ML-r2SCAN gives C7H13N3O3 (P2_1) (remark: without LO-TO splitting) a highest optical phonon frequency at Γ of 3370 1/cm.

ML-r2SCAN+U gives CrHfVO6 (P4_2nm) (remark: without LO-TO splitting) a highest optical phonon frequency at Γ of 803 1/cm.

ML-r2SCAN predicts that Ba2Sr4Nd3Al3O15 (P-1) (remark: without LO-TO splitting) has a highest optical phonon frequency at Γ of 796 1/cm.

ML-r2SCAN gives NaV3Co10O20 (P4mm) (remark: without LO-TO splitting) a highest optical phonon frequency at Γ of 794 1/cm.

ML-r2SCAN predicts that KMgPO4·H2O (Pmn21) (remark: without LO-TO splitting) has a highest optical phonon frequency at Γ of 3624 1/cm.

ML-r2SCAN+U gives BaCoO3 (P63/mmc) (remark: without LO-TO splitting) a highest optical phonon frequency at Γ of 664 1/cm.

ML-r2SCAN gives Zr8Al8Zn7Ge8Au (Pmmm) (remark: without LO-TO splitting) a highest optical phonon frequency at Γ of 320 1/cm.

ML-r2SCAN+rVV10 predicts that NaTbSi2O6 (Cmc2_1) (remark: without LO-TO splitting) has a highest optical phonon frequency at Γ of 1106 1/cm.

ML-r2SCAN+rVV10 predicts that Li(NH3)Hf3H8 (Cc) (remark: without LO-TO splitting) has a highest optical phonon frequency at Γ of 2177 1/cm.

ML-r2SCAN+U gives LaY3AlCu3O13 (Pc) (remark: without LO-TO splitting) a highest optical phonon frequency at Γ of 735 1/cm.

ML-r2SCAN predicts that BaSm4Si3O12Se (P6_3) (remark: without LO-TO splitting) has a highest optical phonon frequency at Γ of 1028 1/cm.

ML-r2SCAN+U gives Ca9Fe3Si4O16F8 (P-1) (remark: without LO-TO splitting) a highest optical phonon frequency at Γ of 972 1/cm.

ML-r2SCAN+U predicts that TaVWSO11 (Imm2) (remark: without LO-TO splitting) has a highest optical phonon frequency at Γ of 1219 1/cm.

ML-r2SCAN gives RaBaSiO4 (Pnma) (remark: without LO-TO splitting) a highest optical phonon frequency at Γ of 927 1/cm.

ML-r2SCAN gives TiMnPd24Rh5 (Ibca) (remark: without LO-TO splitting) a highest optical phonon frequency at Γ of 240 1/cm.

ML-r2SCAN predicts that Co2BeSb2O (C2/m) (remark: without LO-TO splitting) has a highest optical phonon frequency at Γ of 774 1/cm.

ML-r2SCAN predicts that Na2HfTe3O12 (R-3m) (remark: without LO-TO splitting) has a highest optical phonon frequency at Γ of 883 1/cm.

ML-HSE06 predicts that ordered Mg0.2Cd0.8O (R-3m) (remark: without LO-TO splitting) has a highest optical phonon frequency at Γ of 532 1/cm.

ML-r2SCAN0 predicts that Sr2YCu3O6 (P4/mmm) (remark: without LO-TO splitting) has a highest optical phonon frequency at Γ of 676 1/cm.

ML-r2SCAN predicts that RbCu2TaSe4 (Ama2) (remark: without LO-TO splitting) has a highest optical phonon frequency at Γ of 297 1/cm.

ML-r2SCAN gives AuNiAg5 (P4/mmm) (remark: without LO-TO splitting) a highest optical phonon frequency at Γ of 192 1/cm.

ML-r2SCAN+rVV10 gives Sr2CaSnSe4 (P2/m) (remark: without LO-TO splitting) a highest optical phonon frequency at Γ of 199 1/cm.

ML-r2SCAN gives Mg2(AsS4)Cl (P-1) (remark: without LO-TO splitting) a highest optical phonon frequency at Γ of 443 1/cm.

ML-r2SCAN gives LaCrO4F (C2/m) (remark: without LO-TO splitting) a highest optical phonon frequency at Γ of 990 1/cm.

ML-r2SCAN predicts that Ba6Tb4B6O21 (P31c) (remark: without LO-TO splitting) has a highest optical phonon frequency at Γ of 1281 1/cm.

ML-r2SCAN+rVV10 predicts that AgAuIn2Te2Se2 (C2) (remark: without LO-TO splitting) has a highest optical phonon frequency at Γ of 199 1/cm.

ML-r2SCAN predicts that CuScOTe (P4/nmm) (remark: without LO-TO splitting) has a highest optical phonon frequency at Γ of 506 1/cm.

ML-r2SCAN+U gives TiPdV2O6 (P1) (remark: without LO-TO splitting) a highest optical phonon frequency at Γ of 694 1/cm.

ML-r2SCAN+rVV10 gives KRb8As5Pd2S18 (Cc) (remark: without LO-TO splitting) a highest optical phonon frequency at Γ of 452 1/cm.

ML-r2SCAN predicts that SrMg2S3 (P4_12_12) (remark: without LO-TO splitting) has a highest optical phonon frequency at Γ of 394 1/cm.

ML-r2SCAN predicts that CdF2·2H2O (I-4m2) (remark: without LO-TO splitting) has a highest optical phonon frequency at Γ of 3406 1/cm.

ML-r2SCAN gives Eu2O3 (Ia-3) (remark: without LO-TO splitting) a highest optical phonon frequency at Γ of 533 1/cm.